Surrogate-model predictions for real and hypothetical materials (not simulated directly)

1. BeAl2GeN4 in Pmn21: ML-r²SCAN hole mass 1.35 m_0